Surrogate-model predictions

ML-predicted HSE06 run on bixbyite In2O3, As on O's site next to Zn on In's site (remark: shallow levels aren't counted) finished: E(+5/+4) − E_VBM = 0.26 eV
surrogate HSE06 run on corundum (Al2O3), first-neighbour pair formed by Ca on the Al sublattice and the Cr_i defect (remark: shallow levels aren't counted) finished: transition level above valence band (-1/-2) = 7.82 eV
surrogate HSE06 run on zinc-blende InP (F-43m), In at an interstitial site and one S atom in place of a host P atom on neighbouring sites (remark: shallow levels aren't counted) finished: charge transition level (+2/+1) below the conduction band minimum = 0.13 eV
surrogate HSE06 run on B4 ZnO, I at an O site beside Ag at a Zn site (remark: shallow levels aren't counted) finished: +2/+1 level, VBM-referenced = 0.26 eV
estimated r2SCAN run on monoclinic HfO2, diffusing Fe interstitials in charge state +3 finished: migration energy = 3.34 eV
ML-HSE06 run on wurtzite AlN, interstitial N adjacent to the Ca_Al substitutional defect (remark: shallow levels aren't counted) finished: transition level above valence band (+1/0) = 1.22 eV
ML-predicted HSE06 run on 4H-SiC, B at a site normally held by C and a single Cu atom replacing Si side by side (remark: shallow levels aren't counted) finished: thermodynamic 0/-1 level above the valence band = 0.91 eV
estimated HSE06 run on zinc-blende GaAs, N occupying one As site as a nearest neighbour of the Na_i defect finished: binding energy (positive if they attract) (between neutral defects) = -0.1 eV
estimated HSE06 run on zinc-blende CdTe, 1NN complex of a single Cu interstitial with Cu occupying one Cd site finished: E_B (neutral) = 1.79 eV
ML-predicted HSE06 run on silicon, complex formed by substitutional sulfur and vanadium at an interstitial site finished: binding energy (positive if they attract) (between neutral defects) = 1.65 eV
ML-HSE06 run on wurtzite BeO, 1NN complex of the K interstitial with As substituting for O finished: association energy for As_O(+3) + K_i(+1) → As_O–K_i(+4) = -1.32 eV
ML-HSE06 run on HfSiO4 (I41/amd), 0 state of P substituting O and migrating via a O vacancy, zircon-type finished: hopping barrier for long-range diffusion = 3.28 eV